Estimates, from a fitted model

For each compound: ML-estimated direct gap [eV]; ML-estimated bulk modulus [GPa]; ML-estimated average volume per atom [Å³]
ScP9N16 = 5.0 141 11.30
Cu0.9Cr0.1WO4 = 1.9 138 11.13
KBaAsS4 = 3.0 21.5 28.0
tetragonal Ca4O3 (I4_1/amd, #141) = 2.0 76 18.04
PdSe3 = 1.0 37.3 21.8